Q: What does ML-DFT-r2SCAN give for the (110) surface plane of AuSbTe4 [C2/m, no. 12]?
A: The work function is 4.8 eV.

Q: What does ML-DFT-r2SCAN give for the (100) surface plane of Zr7GeMoRhC2 [Cmce, no. 64]?
A: The work function is 3.6 eV.